Estimated by a model fitted to DFT

{"formula": "SiC", "case": "Mo_C-V_C pair, q = -1, 4H", "xc": "ML-predicted HSE06", "migration enthalpy [eV]": 4.07}
{"formula": "polar orthorhombic HfO2", "case": "Y at a site normally held by Hf directly beside Lu occupying one Hf site", "xc": "surrogate HSE06", "remark": "shallow levels aren't counted", "0/-2 charge-state transition energy above the VBM [eV]": 1.02}
{"formula": "theta-Al2O3", "case": "extra Co atom between lattice sites and the Ag-on-Al substitution side by side", "xc": "ML-predicted HSE06", "remark": "shallow levels aren't counted", "-1/-2 level below the conduction band minimum [eV]": 0.11}